Surrogate-model predictions

| crystal | symmetry | system | method | result |
|---|---|---|---|---|
| zinc-blende gallium(III) antimonide | F-43m | Te_Sb–O_i pair | estimated DFT-HSE06 | E_bind (positive means attraction) for Fermi energy at the valence band edge 0.17 eV |
| monoclinic hafnium(IV) oxide | - | Cu_Hf–Lu_Hf pair | ML-estimated DFT-HSE06 | E_bind (positive means attraction) for (Cu_Hf–Lu_Hf)[-3] from Cu_Hf[-2] + Lu_Hf[-1] -0.14 eV |
| 3C-gallium monophosphide | - | Lu_Ga–H_i pair | ML-predicted DFT-HSE06 | E_bind (positive means attraction) for neutral defects 0.25 eV |
| zincite (zinc monoxide) | - | Mg_Zn–P_O pair | estimated DFT-HSE06 | E_bind (positive means attraction) for (Mg_Zn–P_O)[+1] from Mg_Zn[0] + P_O[+1] -0.24 eV |
| zinc-blende GaAs | F-43m | Hf on Ga's site next to interstitial Cl | ML-estimated DFT-HSE06 | E_bind (positive means attraction) for Fermi energy at the valence band edge 0.04 eV |
| β-Si3N4 | P63/m | C on N's site next to C on Si's site | ML-predicted DFT-HSE06 | E_bind (positive means attraction) for neutral defects 1.45 eV |
| zinc-blende ZnSe | - | B on Zn's site next to C on Se's site | ML-DFT-HSE06 | E_bind (positive means attraction) for (B_Zn–C_Se)[+1] from B_Zn[+1] + C_Se[0] 0.41 eV |
| hexagonal germanium(IV) oxide | - | Be_Ge–Na_Ge pair | ML-estimated DFT-HSE06 | E_bind (positive means attraction) for Fermi level at the host's own trapped hole's level 1.93 eV |
| wurtzite AlN | P63mc | Nb on Al's site next to interstitial H | ML-predicted DFT-HSE06 | E_bind (positive means attraction) for (Nb_Al–H_i)[+1] from Nb_Al[+2] + H_i[-1] 2.27 eV |
| sinoite (disilicon dinitride oxide) | - | Zr_Si–Be_i pair | surrogate DFT-HSE06 | E_bind (positive means attraction) for (Zr_Si–Be_i)[-2] from Zr_Si[-2] + Be_i[0] 1.15 eV |
| diamond-cubic germanium | - | Co_i–K_i pair | ML-estimated DFT-HSE06 | E_bind (positive means attraction) for neutral defects 0 eV |
| 3C-SiC | F-43m | Bi on C's site next to S on Si's site | ML-estimated DFT-HSE06 | E_bind (positive means attraction) for neutral defects 1.59 eV |
| periclase (magnesium monoxide) | - | Al_Mg–Mn_i pair | surrogate DFT-HSE06 | E_bind (positive means attraction) for Fermi energy at mid-gap -0.16 eV |
| monoclinic gallium sesquioxide | - | Br_O–Si_O pair | ML-estimated DFT-HSE06 | E_bind (positive means attraction) for (Br_O–Si_O)[+5] from Br_O[+1] + Si_O[+4] -0.87 eV |
| bixbyite diindium trioxide | - | Sc_In–Sr_In pair | ML-estimated DFT-HSE06 | E_bind (positive means attraction) for (Sc_In–Sr_In)[+1] from Sc_In[0] + Sr_In[+1] 0.47 eV |
| c-elemental silicon | - | Pd_Si–v_Si pair | surrogate DFT-HSE06 | E_bind (positive means attraction) for (Pd_Si–v_Si)[-1] from Pd_Si[0] + v_Si[-1] 3.07 eV |
| hexagonal lanthanum sesquioxide | P-3m1 | I_O–C_i pair | ML-estimated DFT-HSE06 | E_bind (positive means attraction) for Fermi energy at the conduction band edge 0.47 eV |
| tetragonal strontium titanium trioxide | - | F_O–Ta_Sr pair | estimated DFT-HSE06 | E_bind (positive means attraction) for Fermi energy at mid-gap -0.08 eV |
| diamond (carbon) | - | carbon self-interstitial next to a vanadium interstitial defect | estimated DFT-HSE06 | E_bind (positive means attraction) for Fermi energy at the valence band edge 2.19 eV |
| α-aluminum(III) oxide | R-3c | La_Al–F_i pair | surrogate DFT-HSE06 | E_bind (positive means attraction) for (La_Al–F_i)[-1] from La_Al[0] + F_i[-1] 0.66 eV |
| monoclinic ZrO2 | P21/c | Re on Zr's site next to Ti on Zr's site | surrogate DFT-HSE06 | E_bind (positive means attraction) for (Re_Zr–Ti_Zr)[+1] from Re_Zr[+1] + Ti_Zr[0] 0.11 eV |
| HfZrO4 | Pc | B on Hf's site next to interstitial H, an ordered alloy | ML-DFT-HSE06 | E_bind (positive means attraction) for (B_Hf–H_i)[+2] from B_Hf[+1] + H_i[+1] 0.97 eV |
| α-gallium mononitride | - | I_N–Sc_Ga pair | ML-predicted DFT-HSE06 | E_bind (positive means attraction) for (I_N–Sc_Ga)[0] from I_N[0] + Sc_Ga[0] 0.28 eV |
| low quartz (silicon(IV) oxide) | - | As_O–F_i pair | estimated DFT-HSE06 | E_bind (positive means attraction) for (As_O–F_i)[-1] from As_O[0] + F_i[-1] 0.89 eV |